## U2Ni21B6 (Fm-3m), (111) surface
an ML model of the study of adsorption in HSE06 (starting from r2SCAN's structures) results
hybrid-DFT (HSE06) adsorption energy for *Cl: -1.77 eV

## non-crystalline Ge30As58P12 (at.%)
ML-r2SCAN+rVV10 results
remark: a learned potential made the glass
mass density (ρ): 4.70 g/cm³